Approximate values from a learned model.

ML-r²SCAN+rVV10 predicts that amorphous Ti56Al31W13 alloy (remark: a learned potential made the glass) has a ΔEf of -0.10 eV atom⁻¹.
ML-r²SCAN gives Co8 Cu1 Hf3 in R3m a Drude plasma frequency of 2.78 eV.
ML-r²SCAN+D3 predicts that a-S55Ge27Sb9Se9 (remark: a learned potential made the glass) has an estimated Eg (without band tails) of 2.18 eV.
ML-r²SCAN gives Al1 La1 Mn3 N4 in P2_1/c (remark: without LO-TO splitting) an ω_max(Γ) of 684 cm⁻¹.
ML-HSE gives substitutional vanadium on the Mg site in Cd1 Mg1 Se2 in P-4m2 (remark: further charges may be stable) a (0/+) thermodynamic transition level above the valence band edge of 1.57 eV.
ML-r²SCAN gives Al1 Li1 Se1 Te1 in Cc (remark: without LO-TO splitting) an ω_max(Γ) of 384 cm⁻¹.
ML-r²SCAN gives Cs2 Fe1 H8 in I-42m an effective mass (holes) of 30.8 m_e.
ML-r²SCAN+rVV10 gives the (1-10) surface of Cs2TlP7 in P-1 an E_vac − E_VBM of 3.84 eV.
ML-r²SCAN+rVV10 gives a-B41H37Si22 (density 2.141 g/cm³) (remark: a learned potential made the glass) an E of 137 GPa.
ML-r²SCAN predicts that Fe3 Fr3 Mo6 O16 S8 in Pbcn has an effective mass (holes) of 5.6 m_e.
ML-r²SCAN+rVV10 predicts that F2 K4 S1 in I4/mmm has a CBM effective mass of 0.45 m_e.
ML-HSE gives Fe1 Hf1 S5 Zr1 in P4/nmm an estimated bandgap of 0.00 eV.